Output of a DFT surrogate for materials that may not exist.

ML-r²SCAN+rVV10 with HSE06 band edges predicts that TiO2 (101) (I41/amd) covered by hexagonal YSi2 (11-20) (remark: this method failed a lab check) has a Schottky barrier to the conduction band of 0.12 eV.